Machine-learning estimates, not calculations

estimated r²SCAN+rVV10 gives fluorite-structured CaF$_2$(110) with a TiAl(101) overlayer (remark: this method failed a lab check: a work of adhesion's change between two substrates) a work of interfacial separation per unit area of 0.6 J m-2.
estimated r²SCAN+rVV10 predicts that orthorhombic Ir$_2$Si(010) covered by tetragonal V$_3$S(110) has an interface separation energy of 3.7 J m-2.
estimated r²SCAN+rVV10 gives cubic Th(111) covered by tetragonal Ti$_2$N(210) an interface separation energy of 2.7 J m-2.
estimated r²SCAN+rVV10 gives hexagonal Os(10$\bar{1}$0) covered by cubic Cu(110) an interface separation energy of 4 J m-2.